Surrogate-model predictions

Formula, Case, Method, Remark, Position of the -1/-3 level above the VBM [eV]
monoclinic HfO2, P_O substitutional defect directly beside Be occupying one Hf site, ML-estimated HSE06, shallow levels aren't counted, 3.36